At the ML-r²SCAN level, the (10-14) surface of Ba6Sc2W3O18 (R-3m) shows a surface energy of 1.0 J/m². According to ML-r²SCAN, amorphous tin zinc silicon indium oxide (Sn0.53Zn0.22Si0.13In0.12O1.72) (remark: a learned potential made the glass) has a DC dielectric constant of 13. According to ML-r2SCAN+rVV10 with HSE06 band edges, Au(001) on La2SiO5(−101) has an n-type SBH of 3.5 eV. At the ML-r²SCAN level, a neutral N vacancy in Li2HfN2 (Ibca) (N-rich) shows a defect formation energy of 4.5 eV. At the ML-r2SCAN+U level, trigonal SrCo2(PO4)2 (P-3) shows a heat of formation of -2.4 eV/atom. At the ML-r2SCAN with hybrid band edges level, amorphous SiSnO4 on 4H-SiC (remark: a learned potential made the glass; this method failed a lab check) shows an electron barrier height of -0.5 eV. At the ML-r²SCAN level, a tetragonal Ag3Zn2Ga3S8(110) slab (P-4) shows a surface energy of 0.5 J/m². According to ML-r²SCAN, a dilute Ge dopant in body-centered cubic columbium has a dissolution energy from the elemental solute of -1.0 eV. According to ML-r²SCAN, triclinic C16H8O9Sn3 (P-1) has a predicted band gap of 2.6 eV. At the ML-r²SCAN level, the (0001) facet of rhombohedral potassium calcium triiodide (KCaI3) (R-3) shows an ionization energy of 6.8 eV. According to ML-r2SCAN+rVV10 with HSE06 band edges, Ir(111) on Al2SiO5(001) has an n-type SBH of 4.2 eV. At the ML-r2SCAN+rVV10 level, a-Se-As-Ge (44 at.% As and 7 at.% Ge, balance Se) (remark: a learned potential made the glass) shows a mass per unit volume of 4.4 g/cm^3. At the ML-r2SCAN+rVV10 level, an orthorhombic Mg4Te3Se(010) slab (Pmn21) shows an ionization energy of 6.2 eV. According to ML-r2SCAN with hybrid band edges, 4H-SiC with an a-Nb0.7In0.3O2.2 overlayer (remark: a learned potential made the glass; this method failed a lab check) has an electron barrier height of -0.3 eV. At the ML-r2SCAN+rVV10 level, a-Te-Si-Ge (35 at.% Si and 26 at.% Ge, balance Te) (remark: a learned potential made the glass) shows an energy of formation from the elements of 0.1 eV/atom. At the ML model of a dielectric-dependent hybrid + SOC level, the CaSnO3/Ca0.5Pb0.5Hf0.75Ti0.25O3 heterojunction on a (001) BiScO3 substrate (remark: this method failed a lab check) shows a valence band discontinuity ΔE_v (positive if higher in CaSnO3) of -1.8 eV. At the ML-HSE06 with spin-orbit coupling where it matters, over all directions level, hexagonal RbB4CN3 (P-62m) shows an average electron effective mass of 0.5 m0. At the ML-HSE06 level, orthorhombic Ba3AlP3 (Cmce) shows an optical dielectric constant of 7.3. According to ML-r2SCAN+rVV10 with HSE06 band edges, the Cmcm SnSe(010)/F-43m AlP(110) heterojunction has a valence band discontinuity ΔE_v (positive if higher in SnSe) of 1.1 eV. At the ML-r²SCAN level, triclinic InGeTaS5 (P-1) shows a heat of formation of -0.7 eV/atom. At the ML-r2SCAN+rVV10 with HSE06 band edges level, 1L-GeS on an IrTe2 electrode (remark: this method failed a lab check) shows an n-type SBH of 1.7 eV. According to an ML model of a dielectric-dependent hybrid + SOC, the BaTiO3/PbZr0.5Sn0.5O3 heterojunction on a (001) PrScO3 substrate (remark: this method failed a lab check) has a valence band discontinuity ΔE_v (positive if higher in BaTiO3) of -0.4 eV. According to ML-r2SCAN+rVV10, a-Si23.1Mg20.5O35.5N20.9 (remark: a learned potential made the glass) has a mass per unit volume of 2.9 g/cm^3. According to ML-r2SCAN+rVV10 on a learned potential's paths, interstitial Ba diffusion in cubic barium monoselenide (BaSe) (Fm-3m) (ion charge: 2, path: the easiest) has an activation barrier for hopping of 0.8 eV. According to ML-r²SCAN, triclinic Sc2GaBi12O25 (P1) has a heat of formation of -1.6 eV/atom. According to ML-r2SCAN+rVV10, an orthorhombic TaMo3(013) slab (Imma) has a surface energy of 3.6 J/m². According to ML-DD-RSH-CAM, a N substitutional on Se in hexagonal gallium monoselenide (GaSe) (P63/mmc) (remark: further charges may be stable) has a transition level ε(0/−) measured from the VBM of 0.6 eV. At the ML-r2SCAN+rVV10 level, amorphous boron aluminum silicon zirconium oxide (B0.57Al0.19Si0.14Zr0.1O1.62) (remark: a learned potential made the glass) shows an elastic modulus (E) of 53 GPa. According to ML-r²SCAN, tetragonal YAuSe2 (P-421m) has an optical dielectric constant of 10. According to an ML model of a dielectric-dependent hybrid + SOC, the NaNbO3/KNb0.25Sb0.75O3 heterojunction on a (001) SrZr0.5Ti0.5O3 substrate (remark: this method failed a lab check) has a valence band discontinuity ΔE_v (positive if higher in NaNbO3) of 0.4 eV. According to ML-r2SCAN+rVV10, BL Na2SrS2O6(H2O)2 (remark: this method failed a lab check) has a reversible work of separation per unit interface area of 0.50 J/m². According to ML-r²SCAN, tetragonal CaGd5Y2N8 (I4/mmm) has an electrical resistivity at 300 K of 57 μΩ-cm.